All results below come from a machine-learned surrogate that estimates what the named method would give; none is a calculation or measurement. Some random noise has been added.

Next is a single Sc interstitial and an interstitial Cu atom side by side in SiGe, where ML-estimated HSE06 puts the binding energy (cost of moving the two defects far apart, all species neutral) at 1.1 eV.
The table lists the ML-estimated r2SCAN dopant segregation energy (positive if the dopant prefers the semiconductor interior to every interface site) for Sn occupying one Si site at the plane of contact between ZrIr2 and Si(001) (remark: an idealized interface) as -0.4 eV.
The predicted relaxed separation work for the Sn(100)/rhombohedral trifluoride-type AlF3(01-12) interface after the addition of an amount of N equivalent to 0.40 ML (remark: this method failed a lab check: a work of adhesion's change between two substrates), using ML-estimated r2SCAN+rVV10, is 0.4 J/m².
The interface segregation energy (lowest-energy interface site minus semiconductor bulk site) for the Cu interstitial at the Ge(110) face beneath a layer of EuSi2 (ThSi2 type) (remark: an idealized interface), according to ML-estimated r2SCAN, is about -2.62 eV.
ML-estimated r2SCAN predicts the solute segregation energy (energy with the dopant at its preferred interface site less that with it in the semiconductor) for a single N interstitial at the boundary between Ge(110) and a film of FeGe (remark: an idealized interface) to be -2.25 eV.
Modelling interstitial S where Hf5Si3 meets Ge(001) (remark: an idealized interface) with ML-estimated r2SCAN, one finds that the interfacial segregation energy (energy at the preferred interface site, taking the semiconductor interior as zero) is -2.5 eV.
The pair dissociation energy (energy needed to split the neutral pair into isolated neutral defects) obtained with ML-estimated HSE06 for the Zr interstitial and Re on the Ge sublattice on neighbouring sites in SiGe (F-43m) is 2.19 eV.
The table lists the ML-estimated r2SCAN bulk-to-interface transfer energy (dopant energy at the best interface site minus that in the semiconductor) for Ru at an interstitial site where Ta2Si meets SiGe(001) (remark: an idealized interface) as -2.4 eV.
Property: dopant segregation energy (best interface site relative to the semiconductor interior, negative if the interface is preferred); system: Rh on Si(001) with the N-on-Si substitution at the interface (remark: an idealized interface); ML-estimated r2SCAN value: -2.46 eV.
The entry for one Be atom in place of a host Si atom placed at the Sn-on-Si(001) interface (remark: an idealized interface) records the ML-estimated r2SCAN segregation energy (negative when the best interface site is more stable than a site inside the semiconductor) as about -1.31 eV.
If ML-estimated HSE06 is used for the Fe interstitial immediately neighbouring Pd at a site normally held by Ga in wurtzite GaN (remark: all defects neutral), the resulting pair binding energy is about 2.6 eV.
The entry for the Pt(111)/tetragonal zirconia-type ZrO2(001) interface after the addition of 10.3 H atoms per square nanometre (remark: not checked against measurements) records the ML-estimated r2SCAN work of separation after relaxation as 0.1 J/m².
According to ML-estimated HSE06, the total binding energy for the SbAl3V cluster in Ge (remark: all defects neutral) equals 3.0 eV.
The ML-estimated r2SCAN interfacial segregation energy for an interstitial Mo atom at the interface of Ni3B (relaxed from COD 8102955) on Si(110) (remark: an idealized interface) is -3.10 eV.
When the Sn_Si substitutional defect located at the Si(001)/LaCu2 boundary (remark: an idealized interface) is treated with ML-estimated r2SCAN, the dopant segregation energy is -0.2 eV.
At the ML-estimated HSE06 level, the total complex binding energy (summed formation energies of the neutral constituents minus that of the neutral cluster) for the dopant-decorated vacancy Bi3SiV in germanium is 4.7 eV.
Density functional theory with ML-estimated HSE06 puts the neutral-interstitial binding energy for a cluster of two Zn substituted next to a vacancy in Si after capturing the Pt_i defect at about 3.8 eV.
Result for a single Te atom replacing Si at the interface of SiGe(001) with an overlayer of amorphous Y2O3 (remark: an idealized interface; a learned potential made the glass), ML-estimated r2SCAN level, best-site segregation energy: -1.52 eV.
